Task: estimate the ML-r2SCAN meta-GGA result for Tl3AsO4 [P6_3].
Answer: electronic permittivity 4.34

Q: What does ML-r2SCAN meta-GGA give for ZnB3Sb3Se [R3m]?
A: The electronic permittivity by r2SCAN is 11.6.

Q: What does ML-r2SCAN meta-GGA give for SbAsO3 [P-62m]?
A: The electronic permittivity is 4.01.

Q: What does ML-r2SCAN meta-GGA give for Mg2GaBiTeS4 [P2_1]?
A: The electronic permittivity by r2SCAN is 5.97.

Task: estimate the ML-r2SCAN meta-GGA result for PbRaF6 [Cmme].
Answer: electronic permittivity 2.53

Task: estimate the ML-r2SCAN meta-GGA result for Na3TaO4 [P2/c].
Answer: electronic permittivity by r2SCAN 3.13

Task: estimate the ML-HSE06 hybrid DFT result for scheelite-type SmVO4.
Answer: electronic permittivity 4.31

Task: estimate the ML-r²SCAN+U and HSE06 result for MnCrGeF6 [Cc].
Answer: electronic permittivity 2.38

Task: estimate the ML-HSE06 hybrid DFT result for BaGa2F8 [Immm].
Answer: electronic permittivity 2.26

Task: estimate the ML-r2SCAN meta-GGA result for Ga2Si2O7 [P21/c].
Answer: electronic permittivity by r2SCAN 3.03

Q: What does ML-HSE06 hybrid DFT give for ZrGeSeS3 [P2_12_12]?
A: The electronic permittivity is 6.46.

Q: What does ML-r²SCANh give for Ca2GdSbO6 [Pc]?
A: The electronic permittivity is 3.61.